Neural-network predictions:

crystal, functional, remark, unrelaxed interfacial separation energy per unit area [J m⁻²]
Y3Cr/amorphous SiO2 interface, ML-r²SCAN, a learned potential made the glass, 3.39
crystalline PdZn/amorphous Al2O3 interface, ML-r²SCAN, a learned potential made the glass, 0.93
"crystalline Hf3VC4/amorphous HfO2 interface, interfacial oxygen 7 nm⁻²", ML-r²SCAN, a learned potential made the glass, 3.00
Ca3Cd/amorphous ZrO2 interface, ML-r²SCAN, a learned potential made the glass, 3.27
crystalline V3NbC4/amorphous Al2O3 interface, ML-r²SCAN, a learned potential made the glass, 0.90
VTi/amorphous Al2O3 interface, ML-r²SCAN, a learned potential made the glass, 3.82
TiOs/amorphous Al2O3 interface, ML-r²SCAN, a learned potential made the glass, 3.01
Hf3Sc/amorphous SiO2 interface, ML-r²SCAN, a learned potential made the glass, 3.54
"crystalline Nb3Os/amorphous Al2O3 interface, interfacial oxygen 4.5 nm⁻²", ML-r²SCAN, a learned potential made the glass, 2.57
"crystalline MoAlN2/amorphous HfO2 interface, interfacial oxygen 4.5 nm⁻²", ML-r²SCAN, a learned potential made the glass, 4.55
crystalline Ir3Sc on amorphous ZrO2, ML-r²SCAN, a learned potential made the glass, 3.72
Ru3Tl on amorphous HfO2, ML-r²SCAN, a learned potential made the glass, 0.58
crystalline IrWCu2 on amorphous ZrO2, ML-r²SCAN, a learned potential made the glass, 2.27
Ag3Ga/amorphous SiO2 interface, ML-r²SCAN, a learned potential made the glass, 0.11
crystalline Hf3NbC4 on amorphous Al2O3 with 2 O/nm² between them, ML-r²SCAN, a learned potential made the glass, 3.00
largely disordered La/amorphous ZrO2 interface, ML-r²SCAN, a learned potential made the glass, 4.24
TlTi/amorphous HfSiO4 interface, ML-r²SCAN, a learned potential made the glass, 0.64
Pt3Pb/amorphous SiO2 interface, ML-r²SCAN, a learned potential made the glass, 0.15
"largely disordered Sc3Rh/amorphous Al2O3 interface, interfacial oxygen 2 nm⁻²", ML-r²SCAN, a learned potential made the glass, 4.07
"largely disordered NiY/amorphous HfO2 interface, interfacial oxygen 7 nm⁻²", ML-r²SCAN, a learned potential made the glass, 3.63
"crystalline Ir3W/amorphous HfO2 interface, interfacial oxygen 2 nm⁻²", ML-r²SCAN, a learned potential made the glass, 2.44
Os3Rh on amorphous Al2O3, ML-r²SCAN, a learned potential made the glass, 1.57
Al3Mn on amorphous SiO2, ML-r²SCAN, a learned potential made the glass, 0.59
largely disordered La3Cr/amorphous ZrO2 interface, ML-r²SCAN, a learned potential made the glass, 4.21